Estimates from a network trained on simulations for known or invented materials (not simulated directly):

Crystal & Space group & Case & Functional & Result \\
\hline
Ca2Rh3Bi & R-3m & - & ML-DFT (r2SCAN) & minimum unscreened plasma frequency 3.27 eV \\
BaZn11 & I41/amd & neutral Zn vacancy & ML-DFT (r2SCAN) & ΔM_tot per vacancy 0.001 μB \\